Rough figures, taken from calculations and perturbed at random.

Modelling an InAs<sub>0.25</sub>P<sub>0.75</sub>/In<sub>0.9375</sub>Al<sub>0.0625</sub>P heterostructure grown on InP(001) with approximate HSE06 + spin-orbit coupling, one finds that the VBO (first layer relative to the second layer) is about 0.23 eV.
At the approximate r2SCAN+rVV10 with HSE06 band edges level, the CBO (top layer relative to the bottom layer) for the gallium(II) sulfide/Mo<sub>0.25</sub>W<sub>0.75</sub>Se<sub>2</sub> vdW heterojunction is about -0.23 eV.
Applied to silica (110) (I-42d) on scandium tantalate (010), approximate r2SCAN+rVV10 with HSE06 band edges gives the VBO (film relative to the substrate) as -0.55 eV.
Approximate HSE06 | N on O's site next to Ti on Ga's site in beta-Ga2O3 (C2/m) (remark: N_O–Ti_Ga(+5) may not be converged; N_O–Ti_Ga(+4) may not be converged; the host may rearrange around N_O–Ti_Ga(+5)) | (5+/4+) defect level above the top of the valence band | 0.46 eV
Within approximate HSE06, the metastable (2-/3-) defect level above the top of the valence band for the vacancy–boron complex (V<sub>O</sub>–B<sub>Si</sub>) in tetragonal HfSiO<sub>4</sub> (I4<sub>1</sub>/amd) comes to about 6.2 eV.
The table lists the approximate r²SCAN unrelaxed W<sub>sep</sub> for a-SiO<sub>2</sub> with a copper overlayer (remark: a learned potential made the glass) as about 0.8 J/m2.
Note that the approximate HSE06 + spin-orbit coupling CBO (second layer relative to the first layer) for ZnS0.0625Se0.9375/Zn0.4375Cd0.5625S on GaAs(001) is about -0.08 eV.
The table lists the approximate HSE06 three-dimensional migration energy for palladium hopping between interstitial positions in bixbyite Sc<sub>2</sub>O<sub>3</sub> (Ia-3, q=0) as 0.4 eV.
If approximate HSE06 is used for the potassium–tin complex (K<sub>i</sub>–Sn<sub>Si</sub>) in low quartz (SiO<sub>2</sub>) (remark: the host may rearrange around Sn_Si–K_i(0)), the resulting pairing energy (positive = bound) for neutral defects is about 2.5 eV.
Approximate HSE06 three-dimensional migration energy for oxygen-vacancy-assisted migration of oxygen-site carbon in rutile TiO<sub>2</sub> (P4<sub>2</sub>/mnm, q=0) (remark: The test that the top is a first-order saddle didn't settle): about 1.4 eV.
For the unrelaxed W<sub>sep</sub> for a-HfO<sub>2</sub> with a crystalline Pd<sub>3</sub>Mo overlayer (remark: a learned potential made the glass), the approximate r²SCAN value is 1.6 J/m2.
Approximate r²SCAN puts the Q<sub>d</sub> for aluminum-vacancy-assisted migration of aluminum-site silicon in fcc Al (Fm-3m) at about 1.71 eV.
In the case of Fe migration by the interstitial mechanism in GaN (P63mc, wurtzite, charge +2, unpaired electrons: 4), the migration barrier within the (0 0 1) plane from approximate HSE06 is about 1.33 eV.
We consider monolayer WS2 on TiN(110) (remark: this method failed a lab check: a barrier's change between two contacts, against spectra), for which the approximate r2SCAN+rVV10 with HSE06 band edges n-type SBH is 0.4 eV.
What does approximate PBE0 give for the pairing energy (positive = bound) for Al<sub>Zn</sub><sup>+</sup> + Al<sub>Zn</sub><sup>+</sup> → (Al<sub>Zn</sub>-Al<sub>Zn</sub>)<sup>2+</sup> of the aluminum–aluminum complex (Al<sub>Zn</sub>–Al<sub>Zn</sub>) in monoclinic InGaZnO<sub>4</sub> (P2/m, long-range-ordered alloy)? -0.5 eV.
The approximate r²SCAN value of the energy to transfer the dopant from the Si<sub>0.5</sub>Ge<sub>0.5</sub> interior to the interface for gallium replacing germanium or silicon at the interface of Si<sub>0.5</sub>Ge<sub>0.5</sub> grown on (001)-oriented germanium (areal density 0.78 × 10¹⁴ cm⁻²) (remark: the alloy is an ordered stand-in) is about -0.2 eV.
The entry for Sb substituting for Si in atomic layer 1 (site 2, coordinated by 2 Ti, 2 Ge and 2 Si) in sample 4 of an amorphous Ti<sub>0.33</sub>(Si,Ge)0.67 contact on Si<sub>0.5</sub>Ge<sub>0.5</sub> records the approximate HSE06 + spin-orbit coupling electron Schottky barrier shift Δφ<sub>Bn</sub> as about -0.19 eV.
If you need the pairing energy (positive = bound) for neutral defects for the lithium–indium complex (Li<sub>i</sub>–In<sub>Si</sub>) in c-Si, approximate HSE06 gives about 1.51 eV.
